Estimates, from a fitted model

Columns: ML-estimated Debye temperature [K]; ML-estimated modulus of compression [GPa]; ML-estimated formation enthalpy [eV/atom]
CoSbSc is 343, 110, -0.75
Rb2LaAu4 is 120, 31, -0.51
RhPtI is 177, 73, -0.11
Eu2P7Ni5 is 353, 110, -0.79
PrRhSi2 is 343, 130, -0.94
tetragonal PbBiPd (I4/mcm) is 151, 70, -0.23
FeRu4Sb12 is 290, 100, -0.20
MgSiS3 is 390, 53, -1.21
Ge2H6S is 213, 8, 0.01
tetragonal Ta0.65Ru1.35 (P4/mmm) is 345, 280, -0.21
LaSc4Lu12 is 189, 48, -0.11
sodium lanthanum oxide (NaLaO2) is 380, 78, -2.96
As2K3O8Y is 358, 51, -2.35
triclinic GaO5Zn (P-1) is 421, 90, -1.21
GeW is 398, 230, -0.01
CsAl2Se3 is 159, 18, -1.28
DyYbSi is 241, 62, -0.71
KSr(NbO4)2 is 368, 72, -2.67
Al0.9Mg0.1Pd3Zn2 is 309, 150, -0.71
CGd0.6Sm1.4Fe2Si2 is 392, 120, -0.66
Zr5P7S9 is 340, 69, -1.27
SrZnSbF is 230, 52, -1.90
Na3AsTeS3 is 204, 22, -0.85
Co0.14Ni0.86 is 466, 190, -0.03
LuPd2Ga is 220, 120, -0.88
InSb2 is 181, 41, -0.09
AlK2N (Fm-3m) is 257, 26, -0.18
YBe13 is 1009, 110, -0.18
hexagonal Fe0.9La0.1B2 (P6/mmm) is 797, 210, -0.32
In3Cu5Sn3 is 235, 78, -0.05
tetragonal Os5As0.5B2.5 (I4/mcm) is 374, 360, -0.09
Al0.1188Cr1.8612Se3 is 277, 63, -0.72